# Surrogate-model predictions for materials that may not exist

ML-r²SCAN gives LaY$_3$Ge$_2$S$_{10}$ (#55) a phonon contribution to the Helmholtz free energy (T = 50 K) of 38.2 meV atom⁻¹.

ML-r²SCAN+rVV10 predicts that Cr$_2$In$_4$As$_2$AuS$_{11}$ (#194) has a phonon contribution to the Helmholtz free energy (T = 50 K) of 36.7 meV atom⁻¹.

ML-r²SCAN+rVV10 gives RaSrTe$_4$ (#125) a phonon contribution to the Helmholtz free energy (T = 50 K) of 14.2 meV atom⁻¹.

ML-r²SCAN+rVV10 predicts that Sc$_2$InSb$_2$Se$_5$ (#119) has a phonon contribution to the Helmholtz free energy (T = 50 K) of 22.5 meV atom⁻¹.

ML-r²SCAN predicts that Ag$_8$Au$_2$Sn (#12) has a phonon contribution to the Helmholtz free energy (T = 50 K) of 16.7 meV atom⁻¹.

ML-r²SCAN gives RbCuZnS2 (Cmme) a phonon contribution to the Helmholtz free energy (T = 50 K) of 28.9 meV atom⁻¹.

ML-r²SCAN+U gives ordered K$_{0.75}$Rb$_{0.25}$FeSiO$_4$ (#115) a phonon contribution to the Helmholtz free energy (T = 50 K) of 75.3 meV atom⁻¹.

ML-r²SCAN predicts that ZnPtF$_6$ (#148) has a phonon contribution to the Helmholtz free energy (T = 50 K) of 55.4 meV atom⁻¹.

ML-r²SCAN+rVV10 predicts that K$_6$Sn$_5$I$_6$Br$_{10}$ (#12) has a phonon contribution to the Helmholtz free energy (T = 50 K) of 12.4 meV atom⁻¹.

ML-r²SCAN+U predicts that CsPuO$_4$ (#14) has a phonon contribution to the Helmholtz free energy (T = 50 K) of 53.4 meV atom⁻¹.

ML-r²SCAN+rVV10 gives Mg$_3$Ga$_2$Te$_6$ (#146) a phonon contribution to the Helmholtz free energy (T = 50 K) of 25.2 meV atom⁻¹.

ML-r²SCAN gives Na$_4$Ga$_2$CuN$_2$F$_3$ (#166) a phonon contribution to the Helmholtz free energy (T = 50 K) of 48.1 meV atom⁻¹.

ML-r²SCAN+rVV10 gives K$_2$Cu$_2$ZrSe$_5$ (#12) a phonon contribution to the Helmholtz free energy (T = 50 K) of 23.4 meV atom⁻¹.

ML-r²SCAN predicts that Ca2SnSe3F2 (Pnma) has a phonon contribution to the Helmholtz free energy (T = 50 K) of 30.8 meV atom⁻¹.

ML-r²SCAN gives SrK(SO4)2 (P-1) a phonon contribution to the Helmholtz free energy (T = 50 K) of 84.0 meV atom⁻¹.

ML-r²SCAN+rVV10 gives SrTb$_2$S$_4$ (#62) a phonon contribution to the Helmholtz free energy (T = 50 K) of 32.1 meV atom⁻¹.

ML-r²SCAN gives Ba2Ca2MnRhAu2 (P-31m) a phonon contribution to the Helmholtz free energy (T = 50 K) of 16.0 meV atom⁻¹.

ML-r²SCAN+U gives Mg$_5$Al$_6$PtO$_{15}$ (#8) a phonon contribution to the Helmholtz free energy (T = 50 K) of 84.0 meV atom⁻¹.

ML-r²SCAN predicts that Al$_2$Zn$_2$Ge$_4$SbSe$_{10}$ (#2) has a phonon contribution to the Helmholtz free energy (T = 50 K) of 27.1 meV atom⁻¹.

ML-r²SCAN predicts that Mg6MoS8 (P213) has a phonon contribution to the Helmholtz free energy (T = 50 K) of 42.2 meV atom⁻¹.

ML-r²SCAN+U gives RbSn(SO$_4$)$_2$ (#148) a phonon contribution to the Helmholtz free energy (T = 50 K) of 83.8 meV atom⁻¹.

ML-r²SCAN predicts that CsBa$_2$CuAs$_4$Se$_{12}$ (#9) has a phonon contribution to the Helmholtz free energy (T = 50 K) of 21.4 meV atom⁻¹.

ML-r²SCAN predicts that MgZnGe2P4 (I-4) has a phonon contribution to the Helmholtz free energy (T = 50 K) of 46.1 meV atom⁻¹.

ML-r²SCAN predicts that LaS2 (P21/c) has a phonon contribution to the Helmholtz free energy (T = 50 K) of 33.9 meV atom⁻¹.